Surrogate-model predictions

ML-estimated r²SCAN+rVV10 predicts that Ir2Si(100) on a V(110) substrate has a work of separation W_sep of 5.98 J m⁻².

ML-estimated r²SCAN+rVV10 gives Bi4Se3(0001) on a CdF2(111) substrate (remark: this method failed a lab check: work of separation) a work of separation W_sep of 0.41 J m⁻².

ML-estimated r²SCAN+rVV10 gives In(110) on a VNi3(101) substrate a work of separation W_sep of 3.41 J m⁻².

ML-estimated r²SCAN+rVV10 predicts that Cm InGa3N4(010) [wurtzite (11-20)] on Pnma GeSe(001) has a work of separation W_sep of 0.58 J m⁻².

ML-estimated r²SCAN+rVV10 gives P21/c Pd7Se2(001) on Pm-3m KMgH3(110) (remark: this method failed a lab check: work of separation) a work of separation W_sep of 1.93 J m⁻².

ML-estimated r²SCAN+rVV10 gives monoclinic tungsten trioxide-structured WO3(−101) with a Cd(0001) overlayer (remark: this method failed a lab check: a work of adhesion's change between two substrates) a work of separation W_sep of 0.57 J m⁻².

ML-estimated r²SCAN+rVV10 predicts that SrCuAs(10-10) on a Sb2Se3(100) substrate has a work of separation W_sep of 0.55 J m⁻².

ML-estimated r²SCAN+rVV10 gives Al(110) on a Sn(100) substrate a work of separation W_sep of 1.24 J m⁻².

ML-estimated r²SCAN+rVV10 gives Sr(001) on Mo2C(111) (ζ-Fe2N structure) (remark: this method has passed no lab check, and failed one on pairs that react) a work of separation W_sep of 1.92 J m⁻².

ML-estimated r²SCAN+rVV10 predicts that P63/mmc ScTe(10-13) on I4/mcm Co2B(110) has a work of separation W_sep of 3.51 J m⁻².

ML-estimated r²SCAN+rVV10 predicts that Ni5Ge3(100) on a LuVO4(100) substrate (remark: this method failed a lab check: work of separation) has a work of separation W_sep of 1.06 J m⁻².

ML-estimated r²SCAN+rVV10 gives Fm-3m ScSb(100) on Fm-3m CoSi2(110) a work of separation W_sep of 1.81 J m⁻².